Surrogate-model predictions for possibly hypothetical materials (not first-principles results):

With ML-DFT-HSE06, we obtain for BaK₂Mo₂O₈ [R3̄m, rhombohedral] a normal-incidence reflectivity from ε_∞ of 0.07. Calculations on Be₄O₇Se [F4̄3m, cubic] with ML-DFT-HSE06 yield a normal-incidence reflectivity from ε_∞ of 0.08.